Machine-learning estimates, not calculations

formula & theory & remark & ideal work of separation (W_sep) [J/m2] \\
\hline
Pd4S (100)/CuBS2 (103) & ML-r2SCAN+rVV10 & this method failed a lab check: work of separation & 1.73 \\
NiSi2 (110)/GaP (100) & ML-r2SCAN+rVV10 & this method failed a lab check: work of separation & 1.5 \\
BaZrN2 (001)/InGaAs2 (001) [zincblende (100)] & ML-r2SCAN+rVV10 & - & 1.39 \\
TbMg (110)/BaZrO3 (110) & ML-r2SCAN+rVV10 & this method failed a lab check: work of separation & 1.62 \\
LiBr (110)/SnO (001) & ML-r2SCAN+rVV10 & - & 0.28 \\
WTe2 (001)/Rb2PbCl6 (111) & ML-r2SCAN+rVV10 & this method failed a lab check: work of separation & 0.26 \\
Fd-3m Ge(110) on Fd-3m Lu2Ti2O7(110) & ML-r2SCAN+rVV10 & - & 0.83 \\
KI (100)/polar orthorhombic ZrO2 (100) & ML-r2SCAN+rVV10 & - & 0.46 \\
P63/mmc Ti(10-11) on Pna21 BiInO3(100) & ML-r2SCAN+rVV10 & this method failed a lab check: work of separation & 5.05 \\
HfSi (210)/BiGaO3 (100) & ML-r2SCAN+rVV10 & this method failed a lab check: work of separation & 1.93 \\
P63/mmc Hf2S(10-10) on I41/amd LuPO4(100) & ML-r2SCAN+rVV10 & this method failed a lab check: work of separation & 1.04 \\
WB2 (0001)/V2AlC (0001) & ML-r2SCAN+rVV10 & - & 6.58 \\
Hf2S (0001)/BaZnF4 (010) & ML-r2SCAN+rVV10 & this method failed a lab check: work of separation & 0.97 \\
CaS (100)/Ba5Sb4 (100) & ML-r2SCAN+rVV10 & - & 0.49 \\
Pmn21 Te2SO7(010) on Fd-3m Ge(100) & ML-r2SCAN+rVV10 & - & 0.45 \\
Fm-3m Ni(111) on C2/m TaSb2(20-1) & ML-r2SCAN+rVV10 & - & 2.59 \\
Pm-3m ScAl3(111) on P4/nmm BaHfN2(001) & ML-r2SCAN+rVV10 & this method failed a lab check: work of separation & 0.85 \\
TiAl (001)/cubic HfO2 (110) & ML-r2SCAN+rVV10 & this method failed a lab check: work of separation & 2.63 \\
HfMo2 (111)/rhombohedral Al2O3 (01-12) & ML-r2SCAN+rVV10 & this method failed a lab check: work of separation & 2.25 \\
Hf5Si3 (0001)/LiGa (111) & ML-r2SCAN+rVV10 & - & 2.88 \\
Cu3TaTe4 (110)/AgLaOS (102) & ML-r2SCAN+rVV10 & - & 0.66 \\
CrB4 (100)/YGe (001) & ML-r2SCAN+rVV10 & - & 3.69 \\
NiSi2 (111)/ZrTe2 (0001) & ML-r2SCAN+rVV10 & - & 0.64 \\
Cmcm BaPd(010) on I-42d CdSnAs2(110) & ML-r2SCAN+rVV10 & this method failed a lab check: work of separation & 1.19 \\